4H-SiC with a BaCaO2 overlayer / ML-r²SCAN with hybrid band edges (remark: a learned potential made the glass; this method failed a lab check) / electron barrier -0.58 eV